ML-r²SCAN+rVV10 with HSE06 band edges gives R-3m Bi2Te3(0001) on P42/mnm ZnSb2O6(100) a valence-band edge of Bi₂Te₃ above that of ZnSb₂O₆ of 3.1 eV.